Surrogate-model predictions for possibly hypothetical materials (not first-principles results)

Calculations on the Al (001)/TiN (001) interface with ML-r²SCAN+rVV10 (remark: this method failed a lab check) yield a work of separation of 1.39 J m⁻².